- Ba8O3(Gd2O5)(GdO3)2 (Aea2): ML-r2SCAN shifted to the HSE06 gap refractive index at 589 nm (along c) 1.98
- Tl3Hg3Mo2H16 (P-1): ML-r2SCAN shifted to the HSE06 gap refractive index at 589 nm (along c) 2.94
- tetragonal CrCsO2 (I-42d, No. 122): ML-r2SCAN shifted to the HSE06 gap refractive index at 589 nm (along c) 1.95
- Fr4Cl3F (Cmmm): ML-r2SCAN+rVV10 shifted to the HSE06 gap refractive index at 589 nm (along c) 1.63
- trigonal BiPbAsO6 (P-31c, No. 163): ML-r2SCAN shifted to the HSE06 gap refractive index at 589 nm (along c) 2.42
- LiCa16Cr3GaN17 (P21/c): ML-r2SCAN shifted to the HSE06 gap refractive index at 589 nm (along c) 2.38
- monoclinic BeHgS2 (Cm, No. 8): ML-r2SCAN shifted to the HSE06 gap refractive index at 589 nm (along c) 2.77
- triclinic Cd8Rb9Cs3I8Cl20 (P-1, No. 2): ML-r2SCAN+rVV10 shifted to the HSE06 gap refractive index at 589 nm (along c) 1.81
- tetragonal MoTm3N5 (I4/mcm, No. 140): ML-r2SCAN shifted to the HSE06 gap refractive index at 589 nm (along c) 3.19
- FePS3O (Imma): ML-r2SCAN+U shifted to the HSE06 gap refractive index at 589 nm (along c) 2.71
- rhombohedral ScTlK2F6 (R-3, No. 148): ML-r2SCAN shifted to the HSE06 gap refractive index at 589 nm (along c) 1.56
- hexagonal Ca7H12I2 (P-6, No. 174): ML-r2SCAN+rVV10 shifted to the HSE06 gap refractive index at 589 nm (along c) 2.11
- rhombohedral Fe2C3O9 (R3, No. 146): ML-r2SCAN+U shifted to the HSE06 gap refractive index at 589 nm (along c) 1.84
- monoclinic Ga2MnI8 (C2/m, No. 12): ML-r2SCAN+U+rVV10 shifted to the HSE06 gap refractive index at 589 nm (along c) 2.28
- Tl3Sn2Br5F2 (I4/mmm): ML-r2SCAN+rVV10 shifted to the HSE06 gap refractive index at 589 nm (along c) 2.44
- tetragonal HgAs2 (P43212, No. 96): ML-r2SCAN shifted to the HSE06 gap refractive index at 589 nm (along c) 4.68
- orthorhombic SrSCl (Immm, No. 71): ML-r2SCAN+rVV10 shifted to the HSE06 gap refractive index at 589 nm (along c) 1.89
- orthorhombic ZnLiK2H4 (Fddd, No. 70): ML-r2SCAN shifted to the HSE06 gap refractive index at 589 nm (along c) 1.84
- orthorhombic Co3Ba6K2Sb3Se8S25 (Cmc21, No. 36): ML-r2SCAN+rVV10 shifted to the HSE06 gap refractive index at 589 nm (along c) 2.80
- CaSc2S2F4 (I4/mmm): ML-r2SCAN shifted to the HSE06 gap with spin–orbit coupling refractive index at 589 nm (along c) 2.11
- MgGa4O7 (Pmn21): ML-r2SCAN shifted to the HSE06 gap refractive index at 589 nm (along c) 1.71
- LiSm4CuO8 (Cmmm): ML-r2SCAN shifted to the HSE06 gap refractive index at 589 nm (along c) 2.28
- tetragonal Cd2TlRb3K2O6 (I41/a, No. 88): ML-r2SCAN shifted to the HSE06 gap refractive index at 589 nm (along c) 2.01
- monoclinic Ba3Ge2Se4S2 (P21/m, No. 11): ML-r2SCAN+rVV10 shifted to the HSE06 gap refractive index at 589 nm (along c) 2.60
- LiNa2LaCl6 (R3): ML-r2SCAN+rVV10 shifted to the HSE06 gap refractive index at 589 nm (along c) 1.66
- rhombohedral Sn2Au3Rb3 (R-3m, No. 166): ML-r2SCAN+rVV10 shifted to the HSE06 gap refractive index at 589 nm (along c) 4.45
- monoclinic CrNCl2 (C2/m, No. 12): ML-r2SCAN+U+rVV10 shifted to the HSE06 gap refractive index at 589 nm (along c) 2.27
- monoclinic Sr2ZnO6Se (Cc, No. 9): ML-r2SCAN shifted to the HSE06 gap refractive index at 589 nm (along c) 1.82
- C4H3N3O4Ca (Pca21): ML-r2SCAN+rVV10 shifted to the HSE06 gap refractive index at 589 nm (along c) 1.77
- trigonal HfTa2Mg3O9 (P-3m1, No. 164): ML-r2SCAN+U shifted to the HSE06 gap refractive index at 589 nm (along c) 2.07
- orthorhombic TaBa5N5 (Pbcm, No. 57): ML-r2SCAN shifted to the HSE06 gap refractive index at 589 nm (along c) 2.68